Learned estimates of DFT results for materials that may not exist (not simulated directly):

1. Co1 Nb1 Ta5 W6 (01-11) in P-3m1: ML-r²SCAN γ_surf 3.28 J m-2
2. AlSb (aluminium antimonide) in P63mc, Ni-for-Al substitution, at the defect's most favorable μ limit: ML-r2SCAN+rVV10 with HSE06 band edges (remark: further charges may be stable) energy of defect formation with the Fermi level at the gap centre 1.74 eV
3. Y2GeO5 (yttrium oxyorthogermanate) in C2/c: ML-r²SCAN (remark: without LO-TO splitting) top zone-centre optical mode 831 cm^-1
4. Ca2Mg11Cd3Te4S12 in Cmm2, (110) surface: ML-r2SCAN+rVV10 γ_surf 0.58 J m-2